Estimates for ideal, clean interfaces

Formula & Theory & Remark & W$_{sep}$ [J/m²] \\
\hline
LaAsTe(101) [Pnma]/LaSeF(10-10) [P6$_{3}$/mmc] interface & estimated r2SCAN+rVV10 & - & 0.58 \\
Al(111)–WSi$_{2}$(001) (molybdenum disilicide structure) interface & estimated r2SCAN+rVV10 & this method has passed no lab check, and failed one on pairs that react & 2.51 \\
AgSbF$_{6}$(110) [Ia-3]/SiO$_{2}$(10-11) [P3$_{2}$21] interface & estimated r2SCAN+rVV10 & - & 1.96 \\
ScB$_{12}$(110) [Fm-3m]/YNiBi(110) [F-43m] interface & estimated r2SCAN+rVV10 & this method failed a lab check: work of separation & 2.58 \\
Ni$_{2}$B(211) [I4/mcm]/Co$_{2}$B(101) [I4/mcm] interface & estimated r2SCAN+rVV10 & - & 4.54 \\
InSb(110) [F-43m]/ZrSe$_{2}$(0001) [P-3m1] interface & estimated r2SCAN+rVV10 & - & 0.23 \\
RbTmS$_{2}$(10-11) [R-3m]/AlGaN$_{2}$(010) [Pmc2$_{1}$] [wurtzite (10-10)] interface & estimated r2SCAN+rVV10 & - & 0.84 \\
PdGa(110) [P2$_{1}$3]/Re(10-11) [P6$_{3}$/mmc] interface & estimated r2SCAN+rVV10 & - & 3.93 \\
HgCdO$_{2}$(100) [C2/m]/AuBr(001) [P4$_{2}$/ncm] interface & estimated r2SCAN+rVV10 & - & 0.3 \\
YIr$_{2}$(100) [Fd-3m]/GeAsSe(001) [Pnna] interface & estimated r2SCAN+rVV10 & this method failed a lab check: work of separation & 2.07 \\
P42/mnm MgF2(110) on I-42d CuInTe2(001) & estimated r2SCAN+rVV10 & - & 0.38 \\
TiSi(001) [Pnma]/MoS$_{2}$(0001) [R3m] interface & estimated r2SCAN+rVV10 & this method failed a lab check: work of separation & 0.68 \\
Hf$_{5}$Ge$_{3}$(10-10) [P6$_{3}$/mcm]/V$_{2}$GaC(0001) [P6$_{3}$/mmc] interface & estimated r2SCAN+rVV10 & - & 4.64 \\
CoCr$_{2}$O$_{4}$(100) [Fd-3m]/ZnSnP$_{2}$(100) [I-42d] interface & estimated r2SCAN+rVV10 & - & 1.64 \\
Ta$_{2}$B(001) [I4/mcm]/ScSe(100) [Fm-3m] interface & estimated r2SCAN+rVV10 & - & 1.9 \\
B$_{6}$P(10-11) [R-3m]/Cs$_{2}$GeF$_{6}$(110) [Fm-3m] interface & estimated r2SCAN+rVV10 & - & 0.97 \\
Ge(111) [Fd-3m]/Mg$_{3}$NF$_{3}$(100) [Pm-3m] interface & estimated r2SCAN+rVV10 & - & 0.77 \\
Ir(001)–BaSO$_{4}$(100) (baryte structure) interface & estimated r2SCAN+rVV10 & this method failed a lab check: a work of adhesion's change between two substrates & 0.7 \\
Sn(101) [I4$_{1}$/amd]/XeF$_{2}$(101) [I4/mmm] interface & estimated r2SCAN+rVV10 & this method failed a lab check: work of separation & 1.76 \\
VN(100) [Fm-3m]/Mg$_{2}$SiO$_{4}$(101) [Pnma] interface & estimated r2SCAN+rVV10 & this method failed a lab check: work of separation & 1.3 \\
Ca(111)–Y$_{2}$SiO$_{5}$(001) (X2 oxyorthosilicate structure) interface & estimated r2SCAN+rVV10 & this method failed a lab check: a work of adhesion's change between two substrates & 1.12 \\
CrB(021) [Cmcm]/HfRu(110) [Pm-3m] interface & estimated r2SCAN+rVV10 & - & 5.08 \\
ZrSi(001) [Cmcm]/SrIn$_{2}$P$_{2}$(0001) [P6$_{3}$/mmc] interface & estimated r2SCAN+rVV10 & this method failed a lab check: work of separation & 1.96 \\
NbB(001) [Cmcm]/SrMg(110) [Pm-3m] interface & estimated r2SCAN+rVV10 & - & 1.88 \\